Calculated results with some random noise added

- polar orthorhombic HfO2, nearest-neighbour configuration of one N atom in place of a host O atom and a single N atom replacing O: approximate HSE06 association energy for N_O(-1) + N_O(-1) → N_O–N_O(-2) -0.71 eV
- wurtzite AlN, Li_Al-Li_Al complex: approximate HSE06 (remark: Li_Al–Li_Al(-4) may not be converged; Li_Al–Li_Al can rearrange into a lower defect) binding energy (positive if they attract) (Fermi level at the conduction band's bottom) -2.68 eV
- zinc-blende GaAs, C_As-V_Ga complex: approximate HSE06 (remark: C_As–v_Ga can rearrange into a lower defect; v_Ga can rearrange into a lower defect) binding energy (positive if they attract) (Fermi level at mid-gap) -0.45 eV
- monoclinic ZrO2, magnesium replacing a zirconium atom next to nitrogen in place of one oxygen atom: approximate HSE06 (remark: Mg_Zr–N_O(+5) has rearranged away from the named sites; Mg_Zr–N_O(+5) may not be converged) binding energy (positive if they attract) (Mg_Zr(0) + N_O(+5) → Mg_Zr–N_O(+5)) 3.07 eV
- α-Al2O3, Ge on Al's site next to a vacancy of Al: approximate HSE06 (remark: Ge_Al–v_Al can rearrange into a lower defect) E_C − ε(0/-1) 6.76 eV
- α-quartz SiO2, Al_Si-Al_Si pair: approximate HSE06 complex binding energy for total charge -2 -1.63 eV
- Hf0.5Zr0.5O2 in hafnia's polar orthorhombic form, with Hf and Zr in alternate (001) planes, substitutional strontium on the hafnium sublattice paired with substitutional yttrium on the hafnium sublattice: approximate HSE06 (remark: the host may rearrange around Sr_Hf–Y_Hf(+2); the host may rearrange around Sr_Hf(+2)) fixed-charge binding energy (q = +2) -0.07 eV
- rock-salt MgO, nearest-neighbor pair of a missing O atom and Ti replacing a Mg atom: approximate HSE06 (remark: Ti_Mg–v_O(+4) may not be converged) binding energy (positive if they attract) (Fermi level at the valence band's top) -2.05 eV
- monoclinic Ga2O3, Ca_Ga-Ge_Ga pair: approximate HSE06 binding energy with pair and constituents neutral 3.98 eV
- rutile GeO2, As at a site normally held by Ge in the first coordination shell of Al substituting for Ge: approximate HSE06 binding energy (positive if they attract) (Fermi level at the valence band's top) 0 eV
- crystalline InGaZnO4, with Ga and Zn ordered in rows, substitutional lithium on the zinc sublattice next to the indium vacancy: approximate HSE06 (remark: the host may rearrange around Li_Zn–v_In(-1); Li_Zn–v_In can rearrange into a lower defect) transition level above valence band (-1/-3) 1.78 eV
- 4H-SiC (P63mc), complex of interstitial F and interstitial O at nearest-neighbour separation: approximate HSE06 binding energy of the complex formed via F_i(+1) + O_i(0) → F_i–O_i(+1) 2.06 eV
- wurtzite GaN, nearest-neighbour configuration of a vacancy on the N sublattice and the Ca_Ga substitutional defect: approximate HSE06 reaction energy gain for Ca_Ga(0) + v_N(+2) → Ca_Ga–v_N(+2) 1.74 eV
- hafnon (HfSiO4), La on Hf's site next to N on O's site: approximate HSE06 (remark: La_Hf–N_O(+4) may not be converged; the host may rearrange around La_Hf–N_O(+3); the host may rearrange around La_Hf–N_O(+4)) ε(+4/+3) referenced to the valence band edge 0.93 eV
- beta-Si3N4, Si vacancy: approximate HSE06 (remark: v_Si can rearrange into a lower defect) transition level above valence band (0/-1) 0.92 eV